# ML estimates

formula; space group; theory; bulk modulus divided by modulus of rigidity
CuAg₆Au; P4/mmm; ML-DFT (r2SCAN); 3.81
Sc3AlN2; P63/mmc; ML-DFT (r2SCAN); 1.32
GdCr₂P₂; I4/mmm; ML-DFT (r2SCAN); 1.56
TiNb₆Cu₇Ni₄Pd₂; Amm2; ML-DFT (r2SCAN); 2.72